Values estimated by a neural network for materials that may not exist (not first-principles results).

formula & theory & remark & ΔE$_{v}$ (film relative to the substrate) [eV] \\
\hline
C2/c Li3TaO4(001) on F-43m GaAs(100) & ML-r2SCAN+rVV10 with HSE06 band edges & - & -3.91 \\
rhombohedral KPrS$_{2}$(10$\bar{1}$4) grown on cubic Si(111), coincidence cell 2 & ML-r2SCAN+rVV10 with HSE06 band edges & 4f levels left out & -1.98 \\